ML-r²SCAN predicts that crystalline ScTiN2 on amorphous SiO2 (remark: a learned potential made the glass; this method failed a lab check) has a Φm,eff of 3.43 eV.